## V$_{3}$Pt$_{2}$W$_{3}$O$_{20}$ (P2$_{1}$/c)
ML-r2SCAN+U results
hole mass: 3.9 mₑ